Machine-learning estimates, not calculations

P6₃/mmc Mg(101̄1) covered by Fm3̄m LaSe(100) was studied in ML-r²SCAN+rVV10, where its ideal work of separation equals 0.87 J/m². Fm3̄m NbN(100) covered by Im3̄m Li(110) was studied in ML-r²SCAN+rVV10, where its ideal work of separation equals 1.7 J/m². Im3̄m V(110) covered by Pm3̄m TmMg(110) was studied in ML-r²SCAN+rVV10, where its ideal work of separation equals 3.17 J/m². P63/mmc YSF(10-10) on R-3c Al2O3(0001) was studied in ML-r²SCAN+rVV10, where its ideal work of separation equals 0.79 J/m².